Crystal & Symmetry & Case & Functional & Remark & Result \\
\hline
LaAg3Al4O12 & Im-3, no. 204 & - & ML-r2SCAN+U & - & Young's modulus 327 GPa \\
Li9NSe3 & Pm-3m, no. 221 & - & ML-r²SCAN & - & ionic permittivity 7.5 \\
Pt2GaSe5F & P2_1/m, no. 11 & - & ML-HSE06 & - & estimated band gap with spin-orbit coupling 1.06 eV \\
amorphous Hf54Zr46 oxynitride with 20% N & - & - & ML-r2SCAN+rVV10 & a learned potential made the glass & mean bond length 2.133 Å \\
PdAg6Zn5 & Immm & - & ML-r²SCAN & - & elastic constant (C33) 151 GPa \\
BaAgScSe3 & Cmcm, no. 63 & v_Sc, at the allowed chemical potentials that minimize its formation energy & ML-r2SCAN with HSE06 band edges & further charges may be stable & formation energy with Fermi level at valence band top (charge +1) 2.14 eV \\
YBO2S & P-1, no. 2 & - & ML-HSE06 & - & estimated least direct gap 4.33 eV \\
MgMo4Fe5 & P4/mmm, no. 123 & - & ML-r²SCAN & - & resistivity times mean free path 15.8 ×10⁻¹⁶ Ω m² \\
CaAl3Zn6Cu7Ni15 & P1, no. 1 & - & ML-r²SCAN & - & daylight through a 10 nm film 29.4 % \\
Ba8FeRu2 & C2/m, no. 12 & - & ML-r²SCAN & - & volume 46.5 Å³/atom \\
TiCo2O6 & Cmce, no. 64 & - & ML-r2SCAN+U+rVV10 & - & estimated least direct gap slope with log volume 1.44 eV \\
NiFeO2 & P1, no. 1 & - & ML-r2SCAN+U & - & highest phonon frequency 593 cm-1 \\
Cr2RhAuN & P4/mmm, no. 123 & - & ML-r²SCAN & - & highest plasma frequency 3.49 eV \\
La8RhCu2 & C2/m & - & ML-r²SCAN & - & resistivity times mean free path along best axis 21.8 ×10⁻¹⁶ Ω m² \\
C17H20ZnNS & P-1 & - & ML-r2SCAN+rVV10 shifted to the HSE06 gap & - & efficiency of an ideal solar cell 0.5 μm thick by direct absorption 6.4 % \\
K7La2P5PbSe4S16 & P-1, no. 2 & absolute temperature 300 K & ML-r2SCAN+rVV10 & - & frequency below which heat is carried (50%) 23.7 cm-1 \\
TiPtCuAl & F-43m, no. 216 & - & ML-r²SCAN & - & mean interband ε2 from 800 to 2500 nm 22.1 \\
CuSn2Pd6Au & P2/m & - & ML-r²SCAN & - & lowest plasmon 13.7 eV \\
NbN(10-10) [P-6m2]/Li2O(111) [Fm-3m] Schottky contact, coincidence cell 2 & - & - & ML-r2SCAN+rVV10 with HSE06 band edges & this method failed a lab check & hole barrier 1.06 eV \\
MgAg6SnGe & Pbca, no. 61 & - & ML-r²SCAN & - & colour CIELAB (L*) 85.8 \\
Ag5(NO4)S & P4/nmm & - & ML-GW (G₀W₀@r2SCAN) & - & estimated band gap with spin-orbit coupling 1.46 eV \\
MnSc2SnO6 & R-3, no. 148 & - & ML-r2SCAN+U shifted to the HSE06 gap & - & refractive index at long wavelengths 1.99 \\
C14H10Au2O6 & Amm2 & - & ML-r2SCAN+rVV10 & - & longitudinal sound speed 2.96 km/s \\
Y2IrZn3 & Cm, no. 8 & - & ML-r²SCAN & - & resistivity times mean free path along best axis 12.2 ×10⁻¹⁶ Ω m² \\